ML-r2SCAN gives the V_Ba (q = 0) defect in Ba2O4Zr (Pbam) (barium-rich environment) a formation energy of 7.74 eV.
ML-HSE06+SOC predicts that Cu2HgSnS4 (I-42m) has a hole mass of 0.80 m_e.